Estimates, from a fitted model

# ML-estimated melting temperature [kelvin]; ML-estimated room-temperature thermal conductivity [W/m·K]
CsAg2 = 710 20
Na3Cu11Se16 = 870 7.8
MoC = 2900 130
Cu2Mn(AsS3)2 = 850 1.5
Bi0.85Sb0.15S1.007O0.015 = 950 0.55
LaTb15O24 = 2500 4.0
Tm26Mg8Sn9 = 1500 2.9
Sr2EuCl7 = 1000 1.2
F7Zr2 = 1100 6.0
Li3ZnBr5 = 690 0.9
ordered Ba0.25Sr0.75O = 2400 2.7
In2Rh3SSe = 1300 13
Rb6W11O36 = 1300 2.4
CuI2 = 650 1.5
Y5Si4 = 1900 2.2
LaTmSb2 = 2200 2.3